- V2HgTeO8 (P21/c, monoclinic): ML-DFT-r2SCAN ε∞ (r2SCAN) 4.5